cubic Li2Ti6CuC3 in #217, neutral V_Ti, Ti-rich conditions by ML-DFT (r2SCAN) => formation energy 3.39 eV
orthorhombic KAlBiB3O8 in #68, neutral V_Bi, Bi-rich conditions by ML-DFT (r2SCAN) => formation energy 7.92 eV
MoIr5Pt2 in R-3m, neutral Ir vacancy, Ir-rich by ML-DFT (r2SCAN) => formation energy 1.49 eV
orthorhombic KB4CN3 in #63, neutral V_N, N-rich conditions by ML-DFT (r2SCAN) => formation energy 7.16 eV
YMn6Sn6 in P6/mmm, neutral Y vacancy, Y-rich by ML-DFT (r2SCAN) => formation energy 2.67 eV
cubic ZnIn2O4 in #227, neutral V_O, O-rich conditions by ML-DFT (r2SCAN) => formation energy 4.27 eV
monoclinic AgBiCr2O8 in #12, neutral V_O, O-rich conditions by ML-DFT (r2SCAN) => formation energy 2.82 eV
orthorhombic AuIn4S3 in #59, neutral V_Au, Au-rich conditions by ML-DFT (r2SCAN) => formation energy 0.85 eV
orthorhombic WSeS in #54, neutral V_Se, Se-rich conditions by ML-r2SCAN+rVV10 => formation energy 3.02 eV
triclinic AgCuZnSiTeS3 in #1, neutral V_S, S-rich conditions by ML-DFT (r2SCAN) => formation energy 2.48 eV
rhombohedral Sr2LaIrO6 in #148, neutral V_O, O-rich conditions by ML-DFT (r2SCAN) => formation energy 3.79 eV
rhombohedral Zr3Se4 in #148, neutral V_Zr, Zr-rich conditions by ML-DFT (r2SCAN) => formation energy 0.90 eV
orthorhombic Ca2Au3Mg5 in #72, neutral V_Mg, Mg-rich conditions by ML-DFT (r2SCAN) => formation energy 1.04 eV
cubic ZrMg in #221, neutral V_Zr, Zr-rich conditions by ML-DFT (r2SCAN) => formation energy 2.14 eV
cubic Pr3TlN in #221, neutral V_N, N-rich conditions by ML-DFT (r2SCAN) => formation energy 3.97 eV
rhombohedral RaMg2MoO6 in #146, neutral V_O, O-rich conditions by ML-DFT (r2SCAN) => formation energy 4.54 eV
tetragonal PrTa2Ir2 in #139, neutral V_Ta, Ta-rich conditions by ML-DFT (r2SCAN) => formation energy 2.59 eV
Al14In16Ag17Rh21 in R-3m, neutral Rh vacancy, Rh-rich by ML-DFT (r2SCAN) => formation energy 0.33 eV
monoclinic Ti8Ga2Cu2Au5 in #10, neutral V_Au, Au-rich conditions by ML-DFT (r2SCAN) => formation energy 2.01 eV
monoclinic GaPaO4 in #12, neutral V_Pa, Pa-rich conditions by ML-DFT (r2SCAN) => formation energy 16.05 eV
monoclinic BaMg2O(NO4)2 in #5, neutral V_Mg, Mg-rich conditions by ML-r2SCAN+U => formation energy 7.61 eV
rhombohedral Y7LuReN10 in #166, neutral V_N, N-rich conditions by ML-DFT (r2SCAN) => formation energy 2.09 eV
cubic Sr2Ca6Ni in #225, neutral V_Sr, Sr-rich conditions by ML-DFT (r2SCAN) => formation energy 1.15 eV
Na6BeGa6Sb8P2 in P21/c, neutral Sb vacancy, Sb-rich by ML-r2SCAN+rVV10 => formation energy 1.89 eV
Y16Ni5Ge4 in Cccm, neutral Ge vacancy, Ge-rich by ML-DFT (r2SCAN) => formation energy 3.21 eV
tetragonal Mg2Ir5GaB2 in #127, neutral V_Mg, Mg-rich conditions by ML-DFT (r2SCAN) => formation energy 3.05 eV
orthorhombic YTe3 in #63, neutral V_Y, Y-rich conditions by ML-r2SCAN+rVV10 => formation energy 6.24 eV
Ga2GeO5 in Pbcm, neutral O vacancy, O-rich by ML-DFT (r2SCAN) => formation energy 3.75 eV
tetragonal Zr2FePt9 in #123, neutral V_Fe, Fe-rich conditions by ML-DFT (r2SCAN) => formation energy 1.46 eV
V4Cr2Si5 in Ibam, neutral V vacancy, V-rich by ML-DFT (r2SCAN) => formation energy 2.20 eV
monoclinic La4CdSe2S4O in #8, neutral V_Cd, Cd-rich conditions by ML-DFT (r2SCAN) => formation energy 2.90 eV
rhombohedral CsAlO2 in #166, neutral V_O, O-rich conditions by ML-DFT (r2SCAN) => formation energy 6.45 eV